Values estimated by a neural network for real and hypothetical materials (not calculations).

ML-r2SCAN+rVV10 predicts that B1 In1 Mo1 (Cmcm) has an elastic stiffness C66 of 87.2 GPa.
ML-r²SCAN gives Zn2Sb2SeS (P21/c) an elastic stiffness C66 of 21.1 GPa.
ML-r2SCAN+rVV10 gives Ag1 Ga1 Si1 Te4 (I-4) an elastic stiffness C66 of 23.0 GPa.
ML-r²SCAN gives Mn3Al10ZnMo3Ru3 (I4/mmm) an elastic stiffness C66 of 105.5 GPa.
ML-r²SCAN predicts that Ge2 Rh13 (P-1) has an elastic stiffness C66 of 119.8 GPa.
ML-r²SCAN gives Y2NbZn4Ge3 (P-1) an elastic stiffness C66 of 62.7 GPa.
ML-r²SCAN predicts that Ni7GeP2 (I4/mmm) has an elastic stiffness C66 of 74.2 GPa.
ML-r²SCAN predicts that Au2 P2 Sb1 (C2/m) has an elastic stiffness C66 of 26.0 GPa.